Calculated results with some random noise added

approximate HSE06 predicts that the 1NN complex of substitutional C on the Si site with substitutional Zn on the Si site in silicon has a binding energy of the neutral pair of 0.87 eV.
approximate HSE06 predicts that a Cl atom occupying a C site paired with a Mg_Si substitution in 4H-SiC has a pair binding energy at total charge +1 of 3.94 eV.
approximate HSE06 predicts that Ba substituting for Hf as a nearest neighbour of a single Nb atom replacing Hf in monoclinic HfO2 in P21/c has a reaction energy gain for Ba_Hf(-2) + Nb_Hf(-1) → Ba_Hf–Nb_Hf(-3) of -0.41 eV.
approximate HSE06 gives Fe on Ga's site next to interstitial F in wurtzite GaN in P63mc (remark: Fe_Ga–F_i can rearrange into a lower defect; F_i can rearrange into a lower defect) a neutral-state association energy of 1.12 eV.